Compound & Symmetry & Case & Functional & Lattice thermal conductivity of a polycrystal with 100 nm grains [W m⁻¹ K⁻¹] \\
\hline
CaO6Si2Sn & R-3 & at 300 K & ML-r2SCAN & 3.0 \\